Surrogate-model predictions for real and hypothetical materials (not first-principles results)

When Rb3Na2IrO6 (space group #12) is calculated with ML-r²SCAN, the ħω_p is 0.70 eV.

We ran ML-r²SCAN on MgNb2Ru3 (space group P-3m1) and found that its ħω_p is 2.36 eV.

When Ca5GaAl2 (space group #140) is calculated with ML-r²SCAN, the ħω_p is 2.31 eV.

When TiCa14Cr (space group #65) is calculated with ML-r²SCAN, the ħω_p is 2.25 eV.

We ran ML-r²SCAN on IrInSn3 (space group #51) and found that its ħω_p is 4.04 eV.

When SrZn2In2 (space group I4/mmm) is calculated with ML-r²SCAN, the ħω_p is 6.16 eV.

We ran ML-r²SCAN on MnRuPdSn (space group #119) and found that its ħω_p is 3.01 eV.

When Ba2VWO6 (space group #225) is calculated with ML-r²SCAN, the ħω_p is 1.94 eV.

We ran ML-r²SCAN on ScGa6Cu3Ge3Rh3 (space group #162) and found that its ħω_p is 4.65 eV.

We ran ML-r²SCAN on Ce2NiS4 (space group #11) and found that its ħω_p is 1.89 eV.

When Ba2VZn6Cd2Rh (space group #143) is calculated with ML-r²SCAN, the ħω_p is 2.58 eV.

When Y3Ni3Ir (space group #63) is calculated with ML-r²SCAN, the ħω_p is 2.68 eV.

When ordered RhIn0.8Ga0.2 (space group #64) is calculated with ML-r²SCAN, the ħω_p is 4.37 eV.

When Mo2Zr3Ni2 (space group C2/m) is calculated with ML-r²SCAN, the ħω_p is 3.35 eV.

When Sr2Li4MnAl3 (space group #115) is calculated with ML-r²SCAN, the ħω_p is 3.56 eV.

When Mg4CoRh5 (space group #12) is calculated with ML-r²SCAN, the ħω_p is 4.61 eV.